ML estimates for possibly hypothetical materials:

an ML model of a learned potential predicts that Si₀.₉₄Sc₀.₀₆OxNy glass (N/(N+O) = 0.32) has a density ρ of 2.6 g cm⁻³.
ML-r2SCAN meta-GGA gives C₉H₈BrN₃O in No. 2 a hole effective mass of 7 m0.
ML-r2SCAN meta-GGA gives SbP₂ in No. 166 (remark: without LO-TO splitting) a highest optical phonon frequency at Γ of 404 cm⁻¹.
an ML model of the study of a defect (r2SCAN, against HSE06's band edges) gives tin incorporated on the gallium sublattice in ordered In₀.₂₅Ga₀.₇₅N in No. 8 (remark: further charges may be stable) a defect formation energy at mid-gap under the most favorable growth conditions of 0.1 eV.
ML-r2SCAN+rVV10 gives SrCuInSe₃ in No. 11 a shear modulus of 26 GPa.
ML-HSE06 hybrid DFT gives Ti₂GeTe₂ in No. 194 an estimated band gap Eg of 0.0 eV.
ML-r2SCAN on a learned potential's paths predicts that vacancy-mediated oxygen self-diffusion in Tl₃RhO₃ in No. 11 (path: the easiest) has a diffusion barrier of 0.8 eV.
ML-r2SCAN meta-GGA predicts that LaZnNi₄(11-24) in No. 191 has a surface energy of 1.7 J/m2.
ML-r2SCAN with HSE06's shift predicts that Lu₂O₃-doped GeO₂ glass (11.1 mol% Lu₂O₃) (remark: a learned potential made the glass; this method failed a lab check) has an estimated Tauc gap of 4.4 eV.
ML-r2SCAN with HSE06 band edges gives gallium incorporated on the germanium sublattice in ordered Ge₀.₅Si₀.₅ in No. 216 (at the chemical potential limit most favorable to the defect) (remark: further charges may be stable) a defect formation enthalpy with the Fermi energy at midgap of 0.1 eV.
ML-r2SCAN meta-GGA gives the amorphous SiO₂/HfO₂ interface modified by an oxide layer of 50 at.% Be and 50 at.% W on a cation basis (remark: a learned potential made the glass; this method failed a lab check; the HfO2 is largely crystalline) a ΔVth of 0.01 V.
ML-r2SCAN meta-GGA predicts that BaSc₂(SO₃)₄ in No. 2 has an E_f of -2.3 eV atom⁻¹.
ML-r2SCAN meta-GGA predicts that Sr₂VN₃ in No. 64 (remark: without LO-TO splitting) has a highest optical phonon frequency at Γ of 931 cm⁻¹.
ML-r2SCAN+rVV10 predicts that the (010) surface of SrCaGeS4 in P21/m has a surface energy of 0.5 J/m2.
ML-r2SCAN+rVV10 gives KZn₄InSiSe₈(1 0 -1) in No. 2 a valence band maximum below the vacuum level of 5.3 eV.
ML-HSE06 hybrid DFT gives interstitial Zr in ZrSiO4 in I41/amd (remark: further charges may be stable) a (+/0) charge transition level above the VBM of 5.3 eV.
ML-r2SCAN+U gives NiHfO₃(0 1 0) in No. 14 (from the bulk band edges) a valence band maximum below the vacuum level of 6.7 eV.
ML-HSE06 hybrid DFT predicts that Cd₂Bi₂O₅ in No. 14 has a high-frequency relative permittivity of 5.2.
ML-HSE06 + spin-orbit coupling predicts that AlₓGa₁₋ₓN (x = 0.125)/InₓAl₁₋ₓN (x = 0.125), coherently strained to (0001)-oriented ZnO (remark: this method failed a lab check) has a barrier height for holes going from Al₀.₁₂₅Ga₀.₈₇₅N to In₀.₁₂₅Al₀.₈₇₅N of 0.3 eV.
ML-r2SCAN meta-GGA gives MnRe₂O₆(1 3 3) in No. 162 a surface energy of 1.1 J/m2.
ML-HSE06 + spin-orbit coupling predicts that In₀.₁₈₇₅Al₀.₁₂₅Ga₀.₆₈₇₅As₀.₆₂₅P₀.₃₇₅/GaAs, coherently strained to (001)-oriented AlAs₀.₈₁₂₅P₀.₁₈₇₅ (remark: this method failed a lab check) has a barrier height for holes going from In₀.₁₈₇₅Al₀.₁₂₅Ga₀.₆₈₇₅As₀.₆₂₅P₀.₃₇₅ to GaAs of -0.2 eV.
ML-HSE06 hybrid DFT predicts that BeCN2 in Pna21 has an estimated band gap Eg of 6.5 eV.
ML-r2SCAN meta-GGA predicts that YScW₄(1 1 0) in No. 216 has a workfunction of 3.7 eV.
ML-r2SCAN meta-GGA gives Sr₂Cu₄ZnGe₃ in No. 115 an incompressibility of 78 GPa.